Machine-learning estimates, not calculations

{"formula": "w-AlN", "case": "defect pair of an interstitial vanadium atom and a manganese atom occupying an aluminum lattice site", "xc": "surrogate HSE06", "binding energy (Fermi energy at the valence band edge, positive means attraction) [eV]": -1.58}
{"formula": "HfO2", "sg": "Pca21", "case": "F on O's site next to Fe on Hf's site", "xc": "ML-estimated HSE06", "binding energy ((F_O-Fe_Hf)^+ from F_O^+ + Fe_Hf^0, positive means attraction) [eV]": 0.21}